Rough figures, taken from calculations and perturbed at random.

The short answer is that the approximate HSE06 E_bind for Fermi energy at the valence band edge (> 0 is attractive) for the (P_Te–Al_Zn) defect complex in ZnTe (zinc telluride) (F-43m, No. 216) is about 0.63 eV.
In this work, the solute energy relative to the main interface site (Si site, second atomic layer on the Si side) for the Si/Si₀.₇₅Ge₀.₂₅(001) heterostructure with C replacing an interfacial Ge or Si atom (1.66×10¹⁴ atoms/cm²) (remark: the alloy is an ordered stand-in) at the approximate r²SCAN level is about 0.01 eV.
The approximate r²SCAN prediction for the migration barrier in all three dimensions of migration of the Mn_Ta–v_Ta pair in bcc elemental tantalum is about 0.97 eV.
[approximate r²SCAN] The change in band lineup (In₀.₅Al₀.₅P minus In₀.₅Ga₀.₅P) for B in place of Al, Ga or In at the interface of In0.5Al0.5P on In0.5Ga0.5P(001) (1.55×10¹⁴ per cm²) is -0.01 eV.
Question: For the (v_S–F_S) defect complex in 2H-moly disulfide, what is the E_bind for Fermi energy at the conduction band edge (> 0 is attractive) in approximate HSE06? Answer: 0.50 eV.
For antimony in titanium at 450 K, the lowest site segregation energy ΔE_seg at the approximate r²SCAN level of theory is -0.39 eV.
Q: What is the approximate r²SCAN unrelaxed W_ad for a-HfO₂ with a crystalline HfTaC₂ metal gate, interfacial oxygen 2 nm⁻² (remark: a learned potential made the glass)? A: 3.97 J/m².
Note on Cu as an interstitial at the interface of Si on Si0.75Ge0.25(001) (1.66×10¹⁴ per cm²) (remark: the alloy is an ordered stand-in): energy of segregation from the silicon interior to the interface with approximate HSE06 is 0.0 eV.
The E_m in the (0 0 1) plane that approximate HSE06 assigns to migration of the Co interstitial in hexagonal boron nitride (q=0, unpaired electrons: 1) is 0.1 eV.
The short answer is that the approximate r2SCAN (VASP, unrelaxed) bulk-to-site segregation energy for Ga_Si at the a-Ni₀.₅₀Si₀.₅₀/Si contact (plane 3, site 3, 4 Si neighbours, sample 4) is about -0.22 eV.
Question: For migration of the Cu_Ti–v_Ti pair in hcp titanium, what is the vacancy formation energy (VFE) in approximate r²SCAN? Answer: about 2.55 eV.
